Recall: the ML-estimated atomic volume Ω of BaScGe3O8(OH) is 13.81 Å^3.
The tabulated ML-estimated volume per atom of C8H6ClNS2 is 11.8 Å³.
Er5Zr3Cu16As12 datasheet
ML-estimated average atomic volume (typ.): 17.30 Å³ per atom
Answer: the room-temperature ML-estimated volume per atom of Cr3V2SbPb3O14 is 12.80 Å³.
# ML-estimated volume per atom of orthorhombic ZrSe2F12 (Fdd2, #43): 16.43 Å^3
At room temperature, C2/c Co2H10Zr12S2O11 has an ML-estimated volume per atom of 11.75 Å³.
Just to confirm, the room-temperature ML-estimated volume per atom of NbCdNi4 is 13.15 Å³ per atom.
// Cl7HNbO2Rb3: ML-estimated average volume per atom is 26 Å³/atom
Regarding LiCoHSeO5, its ML-estimated volume per atom V₀ is 10.51 Å³ per atom.
In what follows, the ML-estimated mean atomic volume of hexagonal MnC12 [P6/mmm, #191] is taken as 8.82 Å³.